Rough figures, taken from calculations and perturbed at random

Within approximate DFT-HSE06, a pair made of aluminum at the hafnium position and scandium at the hafnium position in ferroelectric orthorhombic HfO₂ (remark: the host may rearrange around Al_Hf–Sc_Hf(0)) is found to have an E_bind (neutral defects, isolated defects minus complex) of 0.98 eV.